ML-HSE predicts that Cl18Cs4Fe2K2Na3Tl (P21/c) has a predicted energy band gap of 3.06 eV.
ML-r²SCAN+rVV10 gives the YB2 (10−11) (aluminium diboride type)–Co (0001) interface (remark: this method failed a lab check) an interfacial cleavage energy of 3.30 J m-2.
ML-r²SCAN gives YGa on diamond(001) a specific interfacial energy of 3.39 J m-2.
ML-r²SCAN+rVV10 predicts that amorphous GeYSiOx (Ge:Y:Si = 52:25:23) (remark: a learned potential made the glass) has a tensile modulus of 74 GPa.